Surrogate-model predictions for materials that may not exist (not first-principles results).

SiZnO₄ in #113 / ML-r²SCAN+U / volume: 10.7 Å³ per atom